Machine-learning estimates, not calculations

surrogate r²SCAN gives Br$_{i}$ migration in Al$_2$O$_3$ in C2/m (θ-phase, 3+ charge state) a migration barrier of 1.01 eV.